Estimates, from a fitted model

# ML-estimated total thermal conductivity [W/(m K)]; ML-estimated bulk modulus [GPa]; ML-estimated volume per atom [Å³ per atom]
GdNiSb 2.54 91 21.4
BaCr4Al8 5.1 85 17.17
CrF6 1.57 11.2 13.44
AgSn2BiS4 0.79 39.0 23.7
Cu3MoO6 2.29 86 12.53
Ba3AlH9 2.45 34.5 15.01
BaZrSeO6 3.03 82 15.34
KSSb 2.19 19.0 31.9
Mn3Sn2S6 1.69 44.4 20.5
TlBSe3O9 1.27 26.2 14.79
Al2BiClO4 2.68 74 14.40
Rb1.5K0.5S 1.56 18.9 36.6
Zr1.064Ti0.056Ir0.98Sb0.9 6.4 159 20.3
Ca9B2C4Br8 1.56 37.5 23.3
KAlBr4 0.58 10.1 34.7
Cd0.7Sr0.3F2 1.90 78 14.26